Machine-learning estimates, not calculations

P4/nmm HfSiS(001) on Fm-3m HoS(100) was studied in ML-r2SCAN+rVV10, where its work of separation equals 0.84 J/m².
Within ML-r2SCAN+rVV10, the Na₃OCl(110) [Pm-3m]/lead telluride (100) [Fm-3m] interface is found to have a work of separation of 0.46 J/m².
Within ML-r2SCAN+rVV10, the titanium(0001) [P6₃/mmc]/indium phosphide (100) [F-43m] interface (remark: this method failed a lab check: work of separation) is found to have a work of separation of 3.5 J/m².
barium(110) deposited on titanium monoboride (210) was studied in ML-r2SCAN+rVV10 (remark: this method has passed no lab check, and failed one on pairs that react), where its work of separation equals 1.76 J/m².
Within ML-r2SCAN+rVV10, the NiMnSb(110) [F-43m]/sodium(110) [Im-3m] interface is found to have a work of separation of 1.22 J/m².
Within ML-r2SCAN+rVV10, Pnma MoGe2(101) on Pnma BaI2(101) (remark: this method failed a lab check: work of separation) is found to have a work of separation of 0.7 J/m².
Fm-3m Ir(100) on I4/mcm Ir3Si(001) was studied in ML-r2SCAN+rVV10, where its work of separation equals 6.25 J/m².
Within ML-r2SCAN+rVV10, strontium(001) deposited on aluminum nitride (11−20) (remark: this method failed its lab check) is found to have a work of separation of 1.24 J/m².
I41/amd ZrSiO4(110) on Pnma TlF3(010) was studied in ML-r2SCAN+rVV10, where its work of separation equals 1.4 J/m².
the digallium pentatelluride (101) [I4/m]/sodium lutetium sulfide (0001) [R-3m] interface was studied in ML-r2SCAN+rVV10, where its work of separation equals 0.34 J/m².
the Cu₂SnTe₃(010) [Imm2]/LuRh₂(110) [Fd-3m] interface was studied in ML-r2SCAN+rVV10, where its work of separation equals 1.96 J/m².
P4/nmm SrHCl(001) on R-3m LiCoO2(10-14) was studied in ML-r2SCAN+rVV10, where its work of separation equals 0.36 J/m².
Within ML-r2SCAN+rVV10, the barium hexafluorostannate (11-20) [R-3]/SrMg₂Sb₂(0001) [P-3m1] interface is found to have a work of separation of 0.61 J/m².
Within ML-r2SCAN+rVV10, the YMg(100) [Pm-3m]/silicon diselenide (010) [Ibam] interface (remark: this method failed a lab check: work of separation) is found to have a work of separation of 2.95 J/m².
the bismuth niobate (010) [Pnna]/titanium dioxide (101) [I4₁/amd] interface was studied in ML-r2SCAN+rVV10, where its work of separation equals 0.36 J/m².
the niobium ditelluride (10-1) [C2/m]/Ca₂ZnN₂(001) [I4/mmm] interface was studied in ML-r2SCAN+rVV10 (remark: this method failed a lab check: work of separation), where its work of separation equals 0.45 J/m².